Machine-learning estimates, not calculations

[ML-HSE06] cuprite (Cu2O), Na substituting for Cu with a single P atom replacing O as its nearest neighbour (remark: shallow levels aren't counted): CBM-referenced depth of ε(+1/0) = 1.59 eV
[ML-predicted HSE06] Y2O3 (Ia-3), I on the O site paired with a O vacancy carrying total charge +1, bixbyite: migration enthalpy = 3.11 eV
[surrogate HSE06] silicon, single Br atom replacing Si adjacent to the Cl interstitial (remark: shallow levels aren't counted): ε(+2/+1) − E_V = 0.49 eV
[ML-predicted HSE06] α-quartz SiO2, nearest-neighbor pair of Y in place of one Si atom and F in place of one O atom: binding energy (positive if they attract) (F_O(+1) + Y_Si(+1) → F_O–Y_Si(+2)) = 1.1 eV
[ML-estimated HSE06] Hf0.5Zr0.5O2 in hafnia's polar orthorhombic form, with Hf and Zr in alternate (001) planes, Al on Zr's site next to interstitial Co (remark: shallow levels aren't counted): transition level above valence band (+4/+3) = 0.57 eV
[ML-HSE06] 4H-SiC (P63mc), S_C-Mn_i pair: binding energy, neutral complex from neutral partners = 0.86 eV
[ML-estimated HSE06] zinc-blende ZnSe, Y_Zn substitution next to a fluorine interstitial: binding energy (positive if they attract) (Y_Zn(+1) + F_i(-1) → Y_Zn–F_i(0)) = 0.76 eV
[estimated HSE06] monoclinic ZrO2, interstitial Zr atom next to Sr on the Zr sublattice (remark: shallow levels aren't counted): depth of the +2/+1 level below the CBM = 1.55 eV
[ML-estimated HSE06] sinoite (Si2N2O), Ti substituting for Si directly beside the S-on-O substitution (remark: shallow levels aren't counted): ε(+2/+1) − E_V = 0.63 eV
[estimated HSE06] β-Si3N4, iron substituting for silicon next to a missing nitrogen atom: binding energy (positive if they attract) (Fe_Si(-2) + v_N(-1) → Fe_Si–v_N(-3)) = 0.98 eV
[surrogate HSE06] 2H-WSe2, Ca_W-Co_i pair: defect-pair binding energy for Ca_W(-1) + Co_i(+1) → Ca_W–Co_i(0) = 0.84 eV
[surrogate HSE06] zinc-blende GaP, complex of Cu at a Ga site and a Zn atom occupying a Ga site (remark: shallow levels aren't counted): -2/-3 charge-state transition energy above the VBM = 1.23 eV
[ML-predicted HSE06] hexagonal La2O3 (P-3m1), one La atom in an interstitial position immediately neighbouring the H_i defect (remark: shallow levels aren't counted): position of the 0/-1 level above the VBM = 5.03 eV
[surrogate HSE06] diamond-cubic Ge (Fd-3m), Sn_Ge-N_i complex: binding energy (positive if they attract) (Sn_Ge(0) + N_i(-1) → Sn_Ge–N_i(-1)) = 0.08 eV
[estimated r2SCAN] SnO (P4/nmm), interstitial Si atoms with charge 0, tetragonal: kinetic barrier to long-range diffusion = 0.91 eV
[ML-HSE06] diamond, nearest-neighbour pair of the Be interstitial and interstitial Cu: neutral complex dissociation energy = 1.7 eV
[ML-HSE06] zinc-blende SiGe, S-on-Ge substitution as a nearest neighbour of the Sb-on-Ge substitution, an ordered alloy (remark: shallow levels aren't counted): E(+2/+1) − E_VBM = 0.25 eV
[ML-predicted HSE06] rutile TiO2, Co at an interstitial site directly beside a single Cl interstitial: binding energy (positive if they attract) (Fermi level at mid-gap) = 0.14 eV
[surrogate hybrid DFT (HSE06)] monoclinic HfO2 (P21/c), N on O's site next to interstitial vanadium (V, which isn't a vacancy): binding energy of the complex (isolated defects minus complex) for (N_O–vanadium_i) (q = 0) from N_O (q = -1) + vanadium_i (q = +1) = 0.77 eV
[surrogate HSE06] CdTe, 0 state of the N_Te–V_Te complex, zinc-blende: rate-limiting migration barrier = 1.8 eV
[ML-predicted HSE06] zinc-blende BAs, nearest-neighbour pair of Ga occupying one As site and N on the As sublattice: binding energy of the pair in charge state 0 = 0.46 eV
[ML-estimated HSE06] α-Al2O3 (R-3c), Ga_O-Co_i pair (remark: shallow levels aren't counted): +2/+1 ionization level above the VBM = 3.05 eV
[ML-predicted HSE06] BeO, C substituting Be and migrating via a Be vacancy [0], wurtzite: long-range migration barrier = 2.68 eV
[estimated HSE06] wurtzite AlN (P63mc), Mg_Al-Si_N complex: binding energy (positive if they attract) (Mg_Al(-1) + Si_N(+3) → Mg_Al–Si_N(+2)) = 2.36 eV